Neural-network predictions for known or invented materials.

Q: What does ML-r2SCAN+rVV10 give for titanium carbide (100)/rubidium fluoride (100), fit 2 (remark: this method failed a lab check)?
A: The work of interfacial separation is 0.4 J/m².

Task: estimate the ML-r2SCAN+rVV10 result for ScPt<sub>3</sub>(100)/copper gallium oxide (01-12) (remark: this method failed a lab check).
Answer: work of interfacial separation 1.9 J/m²